A fitted model's guesses for real and hypothetical materials

At the ML-HSE06+SOC level, the In₀.₀₆₂₅Al₀.₇₅Ga₀.₁₈₇₅N–Al₀.₈₇₅Ga₀.₁₂₅N heterointerface grown on AlN(0001) (remark: this method failed a lab check) shows a CBM of Al₀.₈₇₅Ga₀.₁₂₅N relative to In₀.₀₆₂₅Al₀.₇₅Ga₀.₁₈₇₅N of 0.54 eV.
According to ML-HSE06 hybrid DFT, a zinc antisite on the selenium site (Zn_Se) in BaZnSe₂ in Cm, monoclinic (remark: further charges may be stable) has a (0/-) thermodynamic transition level above the valence band edge of 1.97 eV.